Surrogate-model predictions

wurtzite AlN in P63mc, Fe on Al's site next to Te on N's site; ML-predicted hybrid DFT (HSE06); Eb for Fermi energy at the valence band edge (> 0 is attractive): 0.55 eV
HfSiO4 (hafnium orthosilicate) in I4_1/amd, molybdenum–boron defect pair (Mo_Si–B_Si); estimated hybrid DFT (HSE06) (remark: shallow levels aren't counted); (-/0) charge transition level below the CBM: 3.13 eV
monoclinic gallium(III) oxide, tungsten–sulfur defect pair (W_Ga–S_O); ML-hybrid DFT (HSE06); Eb for Fermi energy at the conduction band edge (> 0 is attractive): 0.09 eV
rutile stannic oxide in P4_2/mnm, molybdenum–lutetium defect pair (Mo_Sn–Lu_Sn); surrogate hybrid DFT (HSE06); Eb for (Lu_Sn–Mo_Sn)⁺ formed from Lu_Sn⁻ + Mo_Sn²⁺ (> 0 is attractive): 1.2 eV
monoclinic zirconium dioxide in P2_1/c, strontium–indium defect pair (Sr_Zr–In_Zr); estimated hybrid DFT (HSE06); Eb for neutral pair from neutral constituents (> 0 is attractive): 0.85 eV
2H-molybdenum disulphide, antimony–nitrogen defect pair (Sb_Mo–N_S); ML-predicted hybrid DFT (HSE06); Eb for Fermi energy at the valence band edge (> 0 is attractive): 0.38 eV
4H-silicon carbide, nitrogen–oxygen defect pair (N_i–O_Si); ML-predicted hybrid DFT (HSE06); Eb for Fermi energy at mid-gap (> 0 is attractive): 2.88 eV
diamond cubic Si in Fd-3m, Mg on Si's site next to interstitial Fe; ML-hybrid DFT (HSE06); Eb for (Mg_Si–Fe_i)⁻ formed from Mg_Si²⁻ + Fe_i⁺ (> 0 is attractive): 1.33 eV
m-hafnia, manganese–indium defect pair (Mn_Hf–In_Hf); ML-predicted hybrid DFT (HSE06); Eb for (In_Hf–Mn_Hf)⁴⁻ formed from In_Hf⁻ + Mn_Hf³⁻ (> 0 is attractive): -0.52 eV
C54 titanium disilicide in Fddd, diffusion of the O_Si-V_Si complex; estimated DFT (r2SCAN); migration barrier: 1.02 eV
zinc blende gallium(III) phosphide, lithium–tellurium defect pair (Li_i–Te_P); estimated hybrid DFT (HSE06); Eb for Fermi energy at mid-gap (> 0 is attractive): -0.34 eV
bixbyite yttria, oxygen–arsenic defect pair (O_Y–As_Y); surrogate hybrid DFT (HSE06); Eb for (As_Y–O_Y)⁺ formed from As_Y⁰ + O_Y⁺ (> 0 is attractive): 1.54 eV